Values estimated by a neural network for possibly hypothetical materials.

1. Zr3Ni deposited on amorphous HfO2, with 4.5 O/nm² at the interface: ML-r²SCAN (remark: a learned potential made the glass; this method failed a lab check) eWF 3.6 eV
2. Ag3VSe2Te2(110) surface in #35, from the bulk band edges: ML-HSE ionization energy 4.6 eV
3. InBr2 in Pnna: ML-r²SCAN and r²SCAN+rVV10 static k value 13
4. chalcopyrite MgGeP2(110) surface: ML-r²SCAN+rVV10 ionization energy 5.7 eV
5. amorphous Sc0.55Hf0.45O1.72: ML-r²SCAN with HSE06's shift (remark: a learned potential made the glass; this method failed a lab check) predicted Tauc-plot optical bandgap 5.4 eV
6. amorphous Se0.42P0.4Al0.18: ML-r²SCAN+rVV10 (remark: a learned potential made the glass) E 32 GPa
7. BeSnAsP in Cc: ML-HSE predicted Eg 1.4 eV
8. Zr3O in #182: ML-r²SCAN predicted Eg 0.0 eV